formula  space group  theory  remark  estimated least direct gap [eV]
monoclinic Au3BCs4Ga6S2Se12  P21  ML-HSE06  -  2.71
trigonal CaGaGeH  P3m1  ML-r2SCAN+rVV10  -  1.40
Cs2GeO3  C2/m  ML-HSE06  -  5.13
CaGa4CuO8  C2/m  ML-r2SCAN+rVV10  -  1.40
NdYSiO4Te  Pbcm  ML-HSE06  4f levels left out  2.81
monoclinic lanthanum molybdenum nitride (La2MoN4)  P21/c  ML-HSE06  -  2.90
triclinic Br16Cd3Cs3FrHgK4  P-1  ML-HSE06  -  3.05
orthorhombic C32H34Cl4O6Sn2  Cmcm  ML-r2SCAN+rVV10  -  1.66
Sc2Ni11As2O25  Pbcn  ML-r2SCAN+U  -  0.55
Cs4LiCd8TeBr3Cl16  P1  ML-HSEsol  -  3.34
trigonal palladium titanium vanadium oxide (PdTi16V7O40)  P3  ML-r2SCAN+U  -  0.48
orthorhombic rubidium potassium sodium bromide (RbK2NaBr4)  Cmcm  ML-HSE06  -  5.32
orthorhombic lithium chromium molybdenum sulfide (Li2CrMoS6)  Imm2  ML-r2SCAN+rVV10  -  0.54
tetragonal C12H16N2O5  I41md  ML-r2SCAN+rVV10  -  3.92
triclinic C8H14CaCl2N6O4  P-1  ML-r2SCAN+rVV10  -  3.84
monoclinic gallium aluminum arsenide (GaAl2As3)  Cc  ML-r2SCAN+rVV10  -  1.92
triclinic strontium beryllium cobalt oxide (SrBeCoO4)  P-1  ML-r2SCAN+U  -  1.66
trigonal gallium hafnium fluoride (Ga2HfF6)  P-3m1  ML-r2SCAN+rVV10  -  2.28
triclinic gold phosphide (AuP10)  P-1  ML-HSE06  -  1.69
Sr8CrNb15O48  P1  ML-HSE06  -  2.50
trigonal NiO6TeTi  P-31c  ML-r2SCAN+U  -  3.00
orthorhombic magnesium cadmium platinum oxide (MgCdPtO4)  Imma  ML-r2SCANh  -  2.57
orthorhombic BaFeNbO6Pb  Aem2  ML-HSE06  -  3.21
orthorhombic Al2STe2  Cmc21  ML-r2SCAN+rVV10  -  2.44
CuCd3InSe5  P-1  ML-HSE06  -  1.00
triclinic B2ClO4Tb  P-1  ML-r2SCAN  4f levels left out  5.83
monoclinic silver uranium neptunium sulfide (Ag2UNp2S6)  C2/m  ML-r2SCAN+rVV10  -  0.57
triclinic C5H6Cl2O4  P-1  ML-HSE06  -  5.35
orthorhombic Ag3BS5V  Pbcm  ML-r2SCAN  -  0.48
triclinic barium yttrium oxide (BaY2O6)  P-1  ML-r2SCAN  -  3.68
orthorhombic zinc zirconium molybdenum oxide (ZnZrMoO6)  Pbcn  ML-HSE06  -  3.88
MgB4O7  P-1  ML-HSE06  -  8.72